Surrogate-model predictions for real and hypothetical materials (not first-principles results)

| crystal | space group | system | method | remark | result |
|---|---|---|---|---|---|
| tetragonal AlC2LiN4 | P42/nnm | - | ML-r2SCAN | - | modulus of rigidity (G) 30.9 GPa |
| c-BN(110) contacted by YIn3 | - | - | ML-r2SCAN with HSE06 band edges | this method failed a lab check | n-SBH 2.30 eV |
| a-La0.9Hf0.1O1.13N0.28–GaN interface | - | - | ML-r2SCAN with hybrid band edges | a learned potential made the glass; this method failed a lab check | conduction band offset (barrier for electrons) 1.02 eV |
| amorphous Se-Sb-As (31 at.% Sb and 14 at.% As, balance Se) | - | - | ML-HSE06 | a learned potential made the glass | predicted band gap (tail states excluded) 1.85 eV |
| (31-1) monoclinic K2O8Rb2TeW surface | P2/m | from the bulk band edges | ML-HSE06 | - | VBM depth below vacuum 6.02 eV |
| hexagonal In3Pd2Sc3 | P-62m | - | ML-r2SCAN | - | modulus of rigidity (G) 41.6 GPa |
| monoclinic CoMnO6Ti7 | C2/m | one cobalt and one titanium atom with their lattice sites swapped, charge: 0 | ML-r2SCAN | - | E_f (close antisite pair) 1.89 eV |
| hexagonal Bi4O9Y2 | P63cm | - | ML-r2SCAN | - | modulus of rigidity (G) 32.8 GPa |